Hf4AuInN2 (P-6m2), neutral N vacancy, N-rich by ML-r2SCAN => defect formation energy 4.41 eV
AlZnLiTeO6 (Pna21, No. 33), neutral O-site vacancy, O-rich by ML-r2SCAN => defect formation energy 2.66 eV
Zr2KN3 (I4/mmm, No. 139), neutral N-site vacancy, N-rich by ML-r2SCAN => defect formation energy 3.66 eV
Cr6Ti5O17 (P-1, No. 2), neutral O-site vacancy, O-rich by ML-r2SCAN => defect formation energy 5.28 eV
TiSrN2 (P4/nmm, No. 129), neutral N-site vacancy, N-rich by ML-r2SCAN => defect formation energy 3.11 eV
AgLi2As (Cmcm, No. 63), neutral Ag-site vacancy, Ag-rich by ML-r²SCAN+rVV10 => defect formation energy 0.88 eV
Sn3OSe2 (Cc, No. 9), neutral Sn-site vacancy, Sn-rich by ML-r²SCAN+rVV10 => defect formation energy 1.24 eV
MgSe (P-43m, No. 215), neutral Mg-site vacancy, Mg-rich by ML-r²SCAN+rVV10 => defect formation energy 5.65 eV
Pa9LiO20 (P-1, No. 2), neutral Pa-site vacancy, Pa-rich by ML-r2SCAN => defect formation energy 3.39 eV
ScIr4Zn8 (C2/c), neutral Ir vacancy, Ir-rich by ML-r2SCAN => defect formation energy 1.01 eV
CuCd7Ge8N16 (P1), neutral N vacancy, N-rich by ML-r2SCAN => defect formation energy 0.29 eV
Ga2InZnFr2TeAs7 (P21/c, No. 14), neutral In-site vacancy, In-rich by ML-r²SCAN+rVV10 => defect formation energy 2.79 eV
Lu2V2O7 (P-1), neutral Lu vacancy, Lu-rich by ML-r²SCAN+U => defect formation energy 7.47 eV
Y6ON2 (P-31m, No. 162), neutral N-site vacancy, N-rich by ML-r2SCAN => defect formation energy 4.35 eV
Th9Li18AsN17 (P3m1, No. 156), neutral N-site vacancy, N-rich by ML-r2SCAN => defect formation energy 4.05 eV
TlLi2BS8N8 (P-43m, No. 215), neutral N-site vacancy, N-rich by ML-r2SCAN => defect formation energy 0.41 eV
HfBa2O3 (Immm, No. 71), neutral O-site vacancy, O-rich by ML-r2SCAN => defect formation energy 6.63 eV
Cd2SiS4 (I-42m, No. 121), neutral S-site vacancy, S-rich by ML-r2SCAN => defect formation energy 2.71 eV
SnMnNi2 (Fm-3m, No. 225), neutral Mn-site vacancy, Mn-rich by ML-r2SCAN => defect formation energy 1.04 eV
Ir2TeS3 (Pnma, No. 62), neutral Te-site vacancy, Te-rich by ML-r²SCAN+rVV10 => defect formation energy 2.51 eV
Au2CaS2 (I41/amd, No. 141), neutral S-site vacancy, S-rich by ML-r²SCAN+rVV10 => defect formation energy 2.12 eV
Ir2CoNiO6 (Pmn21, No. 31), neutral Ni-site vacancy, Ni-rich by ML-r²SCAN+U => defect formation energy 1.86 eV
Cs2CuVTe4 (Fddd), neutral Cu vacancy, Cu-rich by ML-r²SCAN+rVV10 => defect formation energy 1.11 eV
Ca5TeS4 (P2/m, No. 10), neutral Te-site vacancy, Te-rich by ML-r²SCAN+rVV10 => defect formation energy 3.84 eV